Machine-learning estimates, not calculations

Compound, Method, Remark, Ideal work of separation (W_sep) [J m⁻²]
β-W(100) deposited on 4H-CdBr2(0001) [4H polytype], ML-r2SCAN+rVV10, this method failed a lab check: work of separation, 0.63
trigonal Ag2F(01-11) deposited on cubic Ar(111), ML-r2SCAN+rVV10, this method failed a lab check: work of separation, 0.18
bcc Mo(110) deposited on cubic ErSb(100), ML-r2SCAN+rVV10, -, 2.54
C15 NdPt2(100) deposited on hexagonal Tm(10-10), ML-r2SCAN+rVV10, -, 3.76